Surrogate-model predictions

surrogate HSE06 predicts that a nearest-neighbor K(Hf)–Nb(Hf) pair in baddeleyite-type hafnia has an E_bind for K(Hf)¹⁺ + Nb(Hf)¹⁺ → (K(Hf)-Nb(Hf))²⁺ (isolated defects minus complex) of 0.07 eV.
ML-predicted HSE06 predicts that Be on Al's site next to Sc on Al's site in alpha-Al2O3 [R-3c] has an E_bind for Be(Al)¹⁺ + Sc(Al)⁰ → (Be(Al)-Sc(Al))¹⁺ (isolated defects minus complex) of 0.41 eV.
surrogate HSE06 gives a nearest-neighbor Be(Si)–C(O) pair in sinoite (disilicon dinitride oxide) an E_bind for Be(Si)¹⁻ + C(O)⁰ → (Be(Si)-C(O))¹⁻ (isolated defects minus complex) of 1.56 eV.
surrogate HSE06 gives a nearest-neighbor Al(Zr)–Ba(Zr) pair in monoclinic zirconium dioxide an E_bind for neutral pair from neutral constituents (isolated defects minus complex) of 1.89 eV.